Properties predicted by machine learning for possibly hypothetical materials.

ML-r²SCAN run on HoSb2Sc2SnZr in R3m finished: unscreened plasma energy of free electrons = 2.43 eV
ML-r2SCAN+SOC run on Bi2ClInO4 in P4/mmm finished: valence spin splitting = 0.00 meV
ML-r²SCAN run on AmO6 in C2/c, (110)-oriented surface, from the bulk band edges finished: electron affinity = 6.74 eV
ML-r2SCAN+rVV10 and r2SCAN run on O6SSb2 in P2_12_12 finished: largest longitudinal d = 3.7 pC/N
ML-r²SCAN run on LaO4Ta in P2/c, absolute temperature 300 K finished: lattice thermal conductivity in 100 nm grains = 4.4 W/(m K)
ML-r²SCAN run on AgAu9Ga2Sc9 in Amm2 finished: resistivity times mean free path = 21.6 ×10⁻¹⁶ Ω m²
ML-r2SCAN+rVV10 run on Li(100) (Im-3m)/NdAlO3(11-20) (R-3c) stack finished: shortest distance across = 1.82 Å
ML-r²SCAN run on Ca2MgAg3 in Cm finished: Poisson ratio = 0.343
ML-r²SCAN run on HgPd9Zr2 in P4/mmm finished: permittivity at 633 nm (ε1) = 15.7
ML-r²SCAN run on AsGa2O8V in I-4m2 finished: Debye temperature of the mean phonon frequency = 795 K
ML-r²SCAN run on AgPbSe3Y in Cmcm finished: distance to the next conduction band = 0.10 eV
ML-vdW-DF-cx run on AsSTe2 in P1 finished: magnetic moment = 0.000 μB per atom